# A fitted model's guesses for known or invented materials (not simulated directly)

Calculations on the Ni3Sn4–Si (100) interface, with B segregated at the interface with ML-r²SCAN with HSE06 band edges (remark: this method failed a lab check) yield a ΦBn of 0.69 eV.